These calculated values have been blurred a little, so none is exact

[approximate HSE06] polar orthorhombic HfO2 (Pca21), complex of the H_i defect and an empty Hf lattice site at nearest-neighbour separation (remark: v_Hf–H_i(-5) may not be converged; v_Hf(-4) may not be converged; v_Hf can rearrange into a lower defect): association energy for v_Hf(-4) + H_i(-1) → v_Hf–H_i(-5) = 0.06 eV